Approximate values: calculated results with some random noise added.

Density functional theory with approximate r²SCAN puts the migration barrier (within the (0 0 1) plane) for Cu migration by the interstitial mechanism in LiTaO3 (R3c, rhombohedral, charge +2, unpaired electrons: 1) at about 1.60 eV.
Our approximate HSE06 estimate of the migration barrier (within the (0 0 1) plane) for K hopping between interstitial positions in corundum Al$_2$O$_3$ (1+ charge state) is 3.11 eV.
Result for Li hopping between interstitial positions in rhombohedral YOF (1+ charge state) (remark: The lowest form's or the saddle's largest moves, in the smaller cell and then in HSE06, add up to over 0.8 Å, so HSE06's value is less sure), approximate HSE06 level, migration barrier (within the (0 0 1) plane): 1.43 eV.
With approximate r²SCAN, the migration barrier (along [0 0 1]) for Fe hopping between interstitial positions in zircon-type HfSiO$_4$ (3+ charge state, unpaired electrons: 5) is 0.48 eV.
With the approximate r²SCAN functional, the migration barrier (in all three dimensions) for Sn hopping between interstitial positions in bixbyite Sc$_2$O$_3$ (4+ charge state) works out to 2.5 eV.
Turning to Te migration by the vacancy mechanism in C (Fd-3m, diamond-cubic, on C's site, paired with a vacancy of C, charge 0) (remark: r2SCAN's barrier changed by -0.51 eV from the smaller supercell to the larger, so it may not be converged in the cell's size), the approximate r²SCAN migration barrier (in all three dimensions) amounts to about 10.60 eV.
The table lists the approximate HSE06 migration barrier (along [1 0 1]) for vanadium hopping between interstitial positions in monoclinic HfO$_2$ (2+ charge state, unpaired electrons: 3) as about 2.52 eV.
